Estimates, from a fitted model

Columns: ML-estimated volume per atom [Å^3]; ML-estimated Debye θ [K]; ML-estimated thermal conductivity k [W m⁻¹ K⁻¹]
PrC2Ru3: 13.5, 397, 13.6
Fe2Li2BaGe3O10: 12.7, 407, 1.97
InFeCl3: 25, 174, 0.97
hexagonal Sr7Cl2F12 (space group P-6, No. 174): 16.5, 349, 2.23
Cu3Sr2Br2Se4: 24, 193, 0.93
PbSe2O3: 17.4, 199, 1.11
Li2La0.04Pr1.96Ge3 (space group Cmcm): 21, 325, 2.13
Mn2Co: 12.1, 437, 16.6
IrYbO2: 12.7, 297, 7.3
Ga2Ge2Te15N12O12: 21, 213, 1.69
AuTaO5: 14.2, 244, 4.19
Pr4Mo2O11: 14.3, 381, 2.52
Dy3Ni7Tl2: 16.2, 258, 15.8
NaBa3O9Sb2: 14.4, 389, 2.22
NdH2FO2: 10.6, 376, 1.88